These calculated values have been blurred a little, so none is exact.

Within approximate DFT-r2SCAN, the upper-bound migration energy E_m parallel to the (1 0 0) plane for vacancy-mediated Zn diffusion on the Ga sublattice in monoclinic Ga2O3 (gallium sesquioxide) (C2/m, β-phase, net charge -4) (remark: The guest and the vacancy have formal charges of one sign, so they may repel, and be kept together only by the definition) comes to about 2.21 eV.
Approximate DFT-HSE06 | the (Sn(Ga)–Sn(Ga)) defect complex in monoclinic InGaZnO4 (indium gallium zinc oxide) (P2/m, an ordered alloy) | binding energy (positive means attraction) for E_F at the VBM | -0.54 eV
The table lists the approximate DFT-HSE06 metastable charge-state transition level (0/-1) under the CBM for Al on La's site next to Hf on La's site in hexagonal La2O3 (P-3m1) as about 0.35 eV.
Property: charge-state transition level (+4/+3) under the CBM; system: the (V(C)–V(C)) defect complex in 4H-carborundum; approximate DFT-HSE06 value: 2.78 eV.
For diffusion of interstitial B in trigonal GeO2 (germanium(IV) oxide) (P3_121, α-quartz, triply positive) (remark: r2SCAN's barrier changed by +0.32 eV from the smaller supercell to the larger, so it may not be converged in the cell's size), the migration energy barrier along the [0 0 1] direction at the approximate DFT-r2SCAN level of theory is 1.08 eV.
Entry for vacancy-mediated Cu diffusion on the Zn sublattice in ZnO (zinc monoxide) (doubly negative, unpaired electrons: 1): approximate DFT-r2SCAN migration energy barrier E_m parallel to the (0 0 1) plane = about 1.9 eV.
With exchange and correlation described by approximate DFT-r2SCAN, the lowest total energy found for defects 4.01 Å apart minus that of the nearest pair in the +2 charge state for the (F(O)–P(Si)) defect complex in tetragonal ZrSiO4 (zirconium(IV) silicate) (I4_1/amd) is about -1.14 eV.
Question: For As on Si's site next to F on C's site in 4H-SiC (P63mc), what is the binding energy (positive means attraction) for neutral pair from neutral constituents in approximate DFT-HSE06? Answer: about 2.3 eV.
The short answer is that the approximate r2SCAN+rVV10 with HSE06 band edges valence band offset of MoSTe with respect to Mo0.75W0.25Se2 for the 2D heterostructure W0.25Mo0.75Se2/MoSTe (remark: this method failed a lab check: barrier for holes) is about 0.6 eV.
For Li in an interfacial interstitial site of the Ge-on-Si(001) heterostructure (0.84×10¹⁴ per cm²), the energy of segregation from the germanium interior to the interface at the approximate DFT-r2SCAN level of theory is 0.0 eV.
The predicted E_seg (relative to bulk In0.25Ga0.75As) for Zn substituting for Ga or In at the In0.25Ga0.75As/GaAs(001) interface (0.78×10¹⁴ per cm²), using approximate DFT-r2SCAN, is 0.03 eV.
Approximate r2SCAN+rVV10 puts the work of separation (WoS) for Ru(0001) on CaF2(111) (fluorite structure) (remark: this method failed a lab check: a work of adhesion's change between two substrates) at about 0.41 J m⁻².
At the approximate DFT-HSE06 level, the metastable charge-state transition level (+2/+1) under the CBM for the (C(O)–F(O)) defect complex in α-quartz silicon(IV) oxide (P3_221) (remark: C_O–F_O(+1) has rearranged away from the named sites) is about 7.2 eV.
This section concerns an interstitial hydrogen impurity at the film-substrate interface of Si0.5Ge0.5 on Si(001) (1.69×10¹⁴ per cm²) (remark: the alloy is an ordered stand-in), whose E_seg (relative to bulk Si0.5Ge0.5) in approximate DFT-HSE06 is about -0.1 eV.
With exchange and correlation described by approximate r2SCAN with HSE06 band edges, the Φ_Bn for a TiNi2Ga contact to AlGaAs2 (001) (remark: this method failed its lab check) is 0.71 eV.
The approximate DFT-r2SCAN value of the 3D migration energy E_m (upper bound) for Li migration by the interstitial mechanism in AlN (P63mc, wurtzite, charge +1) is about 1.9 eV.
Question: For the 2D heterostructure W0.5Mo0.5Te2/ZrSeS (remark: unreliable, as it has next to no gap), what is the conduction band offset of Mo0.5W0.5Te2 with respect to ZrSeS in approximate r2SCAN+rVV10 with HSE06 band edges? Answer: about 1.1 eV.
